Learned estimates of DFT results for materials that may not exist (not first-principles results).

## Sc9Zn4In9Ge6Ru5 (space group No. 189)
ML-DFT (r2SCAN) results
plasma energy: 2.22 eV

## Li2LuNb2Zn2B12Mo2 (space group No. 35)
ML-DFT (r2SCAN) results
plasma energy: 3.23 eV

## W31Zn (space group No. 225)
ML-DFT (r2SCAN) results
plasma energy: 5.28 eV

## Ba8AsO4 (space group No. 12)
ML-r²SCAN+rVV10 results
plasma energy: 1.11 eV

## Ca6PdZn (space group No. 139)
ML-DFT (r2SCAN) results
plasma energy: 3.78 eV

## Sr4Ga3CoGe16 (space group No. 51)
ML-DFT (r2SCAN) results
plasma energy: 2.64 eV

## Ta2NbMo8 (space group No. 12)
ML-DFT (r2SCAN) results
plasma energy: 6.53 eV

## RhZrP (space group No. 129)
ML-DFT (r2SCAN) results
plasma energy: 2.48 eV

## Tl2Cu11SiTe10Se3 (space group Imm2)
ML-DFT (r2SCAN) results
plasma energy: 2.11 eV

## LiHf2Ge3Ir2 (space group No. 124)
ML-r²SCAN, from the Fermi surface results
mean intraband plasma frequency: 3.07 eV

## Ti13Nb3 (space group Amm2)
ML-DFT (r2SCAN) results
plasma energy: 2.92 eV

## HfCu6Ga6 (space group No. 71)
ML-DFT (r2SCAN) results
plasma energy: 5.15 eV